Estimates, from a fitted model

For each compound: ML-estimated average atomic volume [Å³]; ML-estimated formation enthalpy [eV per atom]; ML-estimated Debye temperature Θ_D [K]
CsW3I3F4 | 26.0 -1.6 130
Al6Ca11Cd2P15Rb | 22.9 -1.1 360
RbAs2H5O6 | 13.02 -1.3 250
Lu8O | 25.6 -0.75 190
SrCeI3.92Cl0.08 | 39.2 -1.8 130
GePtAu | 16.21 -0.24 190
Sr2Sc2B4S11 | 20.0 -1.4 320
K0.7Cs6.3O | 84.4 -0.43 55
CsBa4H3SN2O2 | 21.5 -1.5 190
Na6Ir2O7 | 12.41 -1.5 340
Mg3VMo3O12 (R-3) | 12.59 -2.5 450
SrRhO3 | 12.10 -1.9 410
Sc4S7Ge6 | 19.66 -1.2 360
RbCuH4O2F4 | 11.57 -1.7 280
KBiSeCl2O4 | 20.4 -1.3 190
SmPt3P2 | 16.74 -1.0 250